Machine-learning estimates, not calculations

At the estimated HSE06 level, Ag on the Si site paired with a Pt atom occupying a Si site in silicon (remark: shallow levels aren't counted) shows a +1/0 ionization level above the VBM of 0.3 eV.
According to ML-predicted HSE06, a nearest-neighbor pair of a H interstitial and Hf at a B site in BN [F-43m] has a binding energy of the +2 complex of 0.15 eV.
At the surrogate HSE06 level, migration of interstitial Be in AlAs [F-43m] (zinc-blende, charge +2) shows a migration barrier of 0.57 eV.
At the ML-r2SCAN level, vacancy-assisted Si on O sites (with V_O) carrying total charge +2 in tetragonal ZrO2 shows a migration barrier of 1.85 eV.
At the estimated HSE06 level, F occupying one O site and one As atom in place of a host In atom on neighbouring sites in bixbyite In2O3 shows an association energy for As_In(+2) + F_O(+1) → As_In–F_O(+3) of -0.43 eV.
At the surrogate HSE06 level, B on Be's site next to Se on O's site in wurtzite BeO [P63mc] shows a reaction energy gain for B_Be(-1) + Se_O(0) → B_Be–Se_O(-1) of 1.76 eV.
According to surrogate HSE06, bismuth on the silicon site paired with a chlorine interstitial in 4H-SiC has a neutral-state association energy of 1.87 eV.
According to ML-predicted HSE06, the nearest-neighbour configuration of substitutional Ta on the Hf site and Se on the O sublattice in monoclinic HfO2 [P21/c] has a binding energy associated with Se_O(+6) + Ta_Hf(+1) → Se_O–Ta_Hf(+7) of -1.26 eV.
At the ML-estimated HSE06 level, a complex of a C_S substitution and a Ti_Zn substitution in zinc-blende ZnS shows a binding energy of the pair in charge state -2 of 0.38 eV.
At the ML-r2SCAN level, migration of interstitial Cu in BAs [F-43m] (zinc-blende, charge 0) shows an activation energy for migration of 0.94 eV.
At the estimated HSE06 level, Cu in place of one Hf atom paired with Ge replacing a Hf atom in HfZrO4 [Pc] (an ordered alloy) (remark: shallow levels aren't counted) shows a ε(+1/0) − E_V of 0.64 eV.
According to surrogate HSE06, P substituting for N directly beside a single Si vacancy in β-Si3N4 has a binding energy associated with P_N(0) + v_Si(0) → P_N–v_Si(0) of 5.94 eV.
According to estimated HSE06, a nearest-neighbor pair of substitutional La on the Ti sublattice and a Ga atom occupying a Ti site in tetragonal SrTiO3 has a complex binding energy, Ga_Ti(-1) + La_Ti(-1) → Ga_Ti–La_Ti(-2) of -0.04 eV.
At the ML-predicted DFT-HSE06 level, Mg on Ga's site next to interstitial vanadium (V, which isn't a vacancy) in wurtzite GaN [P63mc] (remark: shallow levels aren't counted) shows a (0/+) thermodynamic transition level above the valence band edge of 2.61 eV.
At the surrogate HSE06 level, the Hf_In-F_i complex in zinc-blende InP [F-43m] shows a binding energy (Fermi level at mid-gap) of 0.62 eV.
At the ML-estimated HSE06 level, a nearest-neighbor pair of interstitial Co and P in place of one Si atom in SiGe, ordered as zinc blende (the real alloy is random) shows a fixed-charge binding energy for P_Si(+1) + Co_i(0) + e⁻ → P_Si–Co_i(0) of 0.31 eV.